Approximate values: calculated results with some random noise added.

The short answer is that the approximate r2SCAN (VASP, on a learned potential's structure, cutoff ev: 450, mesh ang: 32, semicore: True) segregation energy per defect for the Ru grain boundary on (10-14) with its loosely packed Ru atom replaced by S is -1.54 eV.
Here the segregation energy per defect for a Σ = 3 (112) boundary in copper with S_Cu at the site of large free volume is given by approximate r2SCAN (VASP, on a learned potential's structure, cutoff ev: 450, mesh ang: 32) as about -0.4 eV.
Next is the interface of ZnCdSe (Zn fraction 0.8125) with Ge, (110) orientation, at the in-plane lattice constant of Ge (remark: this method failed a lab check: barrier for electrons), where approximate HSE06 + spin-orbit coupling puts the electron barrier from the first layer into the second at about 0.1 eV.
This section concerns a vertical GaS/GaTe heterostructure of monolayers, whose electron barrier from the lower sheet into the upper in approximate r2SCAN+rVV10 with HSE06 band edges is 0.48 eV.
The approximate r2SCAN functional places the vacancy formation energy for v_Ni-mediated Sn_Ni diffusion in nickel (Ni) at 1.4 eV.
If you need the valence offset (film less substrate) for a Sr3Sn2O7 (100)/AlAs (100) stack, approximate r2SCAN+rVV10 with HSE06 band edges gives -2.85 eV.
The approximate r2SCAN prediction for the lowest energy found relative to the nearest pair (charge -4, 5.36 Å apart) of Mg on Al's site next to a vacancy of Al in rhombohedral LaAlO3 (R-3c) is about -0.25 eV.
Approximate r2SCAN+rVV10 with HSE06 band edges | GaTe on SnS2 (remark: this method failed a lab check: barrier for holes) | hole barrier from the lower sheet into the upper | about -1.84 eV
The short answer is that the approximate r2SCAN segregation energy (from the interior of GaAs) for the Se-on-As or Se-on-P substitutional defect at the interface of In0.5Ga0.5P on (001) GaAs (0.78×10¹⁴ atoms/cm²) is -0.1 eV.
The binding energy (positive if they attract) (Fermi level at the valence band's top) that approximate HSE06 assigns to Ga on Si's site next to interstitial Cu in alpha-quartz SiO2 (P3221) is about 1.60 eV.
Note that the approximate r2SCAN+rVV10 with HSE06 band edges valence offset (film less substrate) for a SrCN2 (01-12)/BaMg2P2 (0001) stack is about -2.25 eV.
Q: What is the approximate r2SCAN segregation energy per defect for a Σ11(113) grain boundary in Co with substitutional S at the loose site? A: -0.45 eV.
Our approximate HSE06 estimate of the migration barrier (in all three dimensions) for P interstitial migration in zinc telluride (ZnTe) (1+ charge state) is about 0.79 eV.
Using approximate HSE06, we find that the migration barrier (along [0 0 1]) for Ta migration by the interstitial mechanism in Al2O3 (C2/m, θ-phase, charge +2, unpaired electrons: 1) is about 1.8 eV.
For the binding energy (positive if they attract) (Zr_Sc(+1) + H_i(-1) → Zr_Sc–H_i(0)) of Zr_Sc–H_i in cubic scandium oxide (Ia-3, #206), approximate HSE06 yields about 0.3 eV.
The value we adopt for the approximate r2SCAN top of the highest hop in which the guest moves of v_Ta-mediated Ag_Ta diffusion in tantalum (Ta) (Im-3m, #229, bcc) is 1.57 eV.
For a vertical LaOBr/BiTeCl heterostructure of monolayers (remark: this method failed a lab check: barrier for holes), we find the approximate r2SCAN+rVV10 with HSE06 band edges hole barrier from the lower sheet into the upper to be 1.3 eV.
